Machine-learning estimates, not calculations

surrogate r2SCAN+rVV10 gives the Hf(10-11)/Ca3WO6(10-1) interface (remark: this method failed a lab check: work of separation) a work of separation of 2.53 J/m². surrogate r2SCAN+rVV10 predicts that R-3m LiPb(10-11) on C2/m Nb2Se(001) has a work of separation of 1.1 J/m². surrogate r2SCAN+rVV10 gives the Fe3Al(110)/LuPd(110) interface a work of separation of 2.88 J/m². surrogate r2SCAN+rVV10 predicts that the PrHg(100)/TiGa3(101) interface has a work of separation of 2.75 J/m². surrogate r2SCAN+rVV10 predicts that the SrGa2Te4(110)/TiS2(0001) interface has a work of separation of 0.31 J/m². surrogate r2SCAN+rVV10 gives the Cu3Al(021)/FeRh(110) interface a work of separation of 3.44 J/m². surrogate r2SCAN+rVV10 predicts that the NbAu2(10-11)/RbTbSe2(10-14) interface (remark: this method failed a lab check: work of separation) has a work of separation of 1.16 J/m². surrogate r2SCAN+rVV10 predicts that the Co2MnSi(111)/Cu(100) interface has a work of separation of 3.39 J/m². surrogate r2SCAN+rVV10 predicts that the BaNbO3(100)/Ru2Si(001) interface has a work of separation of 2.69 J/m². surrogate r2SCAN+rVV10 gives BeO(11−20) covered by CuZn(110) (remark: this method failed a lab check: a work of adhesion's change between two substrates) a work of separation of 0.53 J/m². surrogate r2SCAN+rVV10 gives LaInO3(001) covered by Mg(0001) (remark: this method failed a lab check: a work of adhesion's change between two substrates) a work of separation of 2.17 J/m². surrogate r2SCAN+rVV10 gives the bcc W(110)/V3Si(110) interface a work of separation of 5.52 J/m². surrogate r2SCAN+rVV10 gives the NbRh3(100)/ZrW2(110) interface a work of separation of 5.4 J/m². surrogate r2SCAN+rVV10 gives the Hf3Si2(110)/In(110) interface a work of separation of 2.63 J/m². surrogate r2SCAN+rVV10 gives the Hf2Ge(112)/Ir(110) interface a work of separation of 5.24 J/m². surrogate r2SCAN+rVV10 gives the Tm2O2S(0001)/SiC(111)A (F-43m) interface a work of separation of 3.15 J/m². surrogate r2SCAN+rVV10 gives the SnO(001)/ZnGa2S4(100) interface a work of separation of 0.27 J/m². surrogate r2SCAN+rVV10 predicts that the VN(100)/Nb2Se9(001) interface (remark: this method failed a lab check: work of separation) has a work of separation of 0.77 J/m². surrogate r2SCAN+rVV10 gives the ScVO4(100)/SrF2(111) interface a work of separation of 0.83 J/m². surrogate r2SCAN+rVV10 gives Fm-3m ThN(100) on Pm-3m HoRh(110) a work of separation of 2.17 J/m². surrogate r2SCAN+rVV10 gives Fm-3m ScAs(100) on Fd-3m PrPt2(100) a work of separation of 2.16 J/m². surrogate r2SCAN+rVV10 predicts that the Cr5B3(101)/CuAu3(110) interface has a work of separation of 3.46 J/m². surrogate r2SCAN+rVV10 predicts that the Ag(111)/CoSn(0001) interface has a work of separation of 2.35 J/m². surrogate r2SCAN+rVV10 predicts that the Ti2GaC(0001)/PbS(111) interface (remark: this method failed a lab check: work of separation) has a work of separation of 3.64 J/m². surrogate r2SCAN+rVV10 predicts that the ZnPtF6(01-12)/BaNiO3(10-10) interface has a work of separation of 0.92 J/m². surrogate r2SCAN+rVV10 predicts that Ta-terminated tungsten carbide-type TaN(0001) covered by Sr(001) (remark: this method has passed no lab check, and failed one on pairs that react) has a work of separation of 2.14 J/m². surrogate r2SCAN+rVV10 gives the BaSrTi2O6(110) [perovskite (100)]/NdOBr(001) interface a work of separation of 0.46 J/m². surrogate r2SCAN+rVV10 predicts that the TbTe(100)/YB4(001) interface has a work of separation of 1.88 J/m². surrogate r2SCAN+rVV10 gives the Pt2Si(112)/Ti3InN(100) interface a work of separation of 3.46 J/m². surrogate r2SCAN+rVV10 predicts that P63/mmc Ti2GaN(0001) on Fd-3m HfW2(110) has a work of separation of 4.5 J/m². surrogate r2SCAN+rVV10 predicts that the Pd4Se(110)/PtSi(101) interface has a work of separation of 3.68 J/m². surrogate r2SCAN+rVV10 predicts that the LaMg2(100)/cubic GaN(100) interface (remark: this method failed a lab check: work of separation) has a work of separation of 4.34 J/m².